## Sr3Mg2Sc2As2O5 (I4/mmm, tetragonal), (101) facet
ML-r²SCAN results
ionization potential: 3.0 eV

## AuZr on an a-Al2O3 substrate, with 4.5 O/nm² at the interface
ML-r²SCAN results
remark: a learned potential made the glass; this method failed a lab check
effective work function: 4.1 eV

## Ba2Ca9Zr5N14 (Pmna, orthorhombic)
ML-r²SCAN results
electronic permittivity: 5.8

## Ta2Pt3Se8 (Pbam, orthorhombic), point defect Eu_Pt
ML-DD-RSH-CAM results
remark: further charges may be stable
transition level above valence band (+1/0): 0.7 eV